formula	space group	method	remark	result
amorphous Mg45Al43As12 oxide	-	ML-HSE06	a learned potential made the glass	estimated gap with tail states 4.70 eV
melt-quenched amorphous Ga$_{2}$O$_{3}$–WO$_{3}$–SnO$_{2}$ (50.4 mol% Ga$_{2}$O$_{3}$, 25.6 mol% WO$_{3}$, 24.1 mol% SnO$_{2}$)	-	ML-r2SCAN with HSE06's shift	a learned potential made the glass; this method failed a lab check	estimated Tauc gap 3.92 eV
Hf(SiN$_{2}$)F$_{2}$	P4/mmm, tetragonal	ML-r2SCANh	without LO-TO splitting	top optical phonon 924 cm-1
NaTaO$_{3}$/K$_{x}$Na$_{1-x}$NbO$_{3}$ (x = 0.5), (001) orientation, at the in-plane lattice constant of SrTiO$_{3}$	-	an ML model of a dielectric-dependent hybrid with spin–orbit coupling	this method failed a lab check	hole barrier from the first layer into the second -0.34 eV